Estimates from a network trained on simulations for real and hypothetical materials (not first-principles results):

With ML-r²SCAN shifted to the HSE06 gap, we obtain for SrCaSnGeS4 in P3m1 an efficiency of an ideal solar cell 0.5 μm thick by direct absorption of 21.6 %.

With ML-r2SCAN meta-GGA, we obtain for La<sub>3</sub>PtIn<sub>3</sub>Ga<sub>2</sub> in P-62m an elastic constant (C33) of 129 GPa.